# Properties predicted by machine learning

KLi₂B₃H₁₂ in Immm by ML-r2SCAN -> ε_inf 2.33
AlZrSbO₆ in P4₂nm by ML-r2SCAN -> average electron effective mass 0.78 mₑ
CsHf₂Te₃Se in R-3m by ML-HSE06 -> predicted band gap E_g 0.00 eV
amorphous S51Si15Se34 by an ML model of a learned potential -> mass density (ρ) 2.54 g/cm^3
MgZnSi₂P₄ in I-4 by ML-HSEsol -> static dielectric constant κ 10.3
cesium indium iodide Cs₂InI₃ in C2/m by ML-r2SCAN+rVV10 -> predicted band gap E_g 3.11 eV
As₂Te₂Se in R-3m, As self-interstitial by ML-r2SCAN+rVV10 with HSE06 band edges (remark: further charges may be stable) -> ε(+/0) − E_v 0.72 eV
SrWON2 in P1, Nb on W's site by ML-r2SCAN with HSE06 band edges (remark: further charges may be stable) -> ε(0/-) − E_v 0.12 eV
cubic SiGe(110) deposited on cubic SrS(100) by ML-r2SCAN+rVV10 with HSE06 band edges -> VBO (film − the substrate) 2.01 eV
Zn₄B₆O₁₂Se in I-43m, (100) surface, from the bulk band edges by ML-HSE06 -> ionisation energy 8.73 eV
a-Ge-Si-S-Te (29 at.% Si, 19 at.% S and 13 at.% Te, balance Ge) by ML-r2SCAN+rVV10 (remark: a learned potential made the glass) -> mass density (ρ) 3.99 g/cm^3
interface between Ga₀.₈Ti₀.₂O₁.₁₆N₀.₂₉ and InSb by ML-r2SCAN with hybrid band edges (remark: a learned potential made the glass; this method failed a lab check) -> conduction band offset (insulator relative to the semiconductor) 1.66 eV
amorphous Ta78Al18Co4 oxide by ML-r2SCAN with HSE06's shift (remark: a learned potential made the glass; this method failed a lab check) -> predicted Tauc optical gap 4.69 eV
Co-Nb metallic glass (26 at.% Nb, balance Co) by ML-r2SCAN (remark: a learned potential made the glass) -> mass density (ρ) 8.92 g/cm^3
amorphous Si76Al24 oxynitride with 12% N by ML-r2SCAN (remark: a learned potential made the glass) -> static dielectric constant 5.04
SiSnSb4 in Pbam by ML-HSE06 -> ε_inf 15.0